| crystal | symmetry | system | theory | result |
|---|---|---|---|---|
| Ca3Cl2N3(010) | No. 63 | from the bulk band edges | ML-HSE06 hybrid DFT | CBM depth below vacuum 3.07 eV |
| AsAuKS2Se | No. 12 | - | ML-r2SCAN+rVV10 | m*_h,∥c 0.88 mₑ |
| CuMoO3 | Im-3 | - | ML-r2SCAN+U | reflectance at 650 nm 29.8 % |
| AlPt2Sc | No. 225 | - | ML-r2SCAN meta-GGA | phonon free energy F_ph(100 K) 20.0 meV/atom |